- Sc₃GaC(111) surface (Pm-3m): ML-DFT (r2SCAN) work function Φ 4.20 eV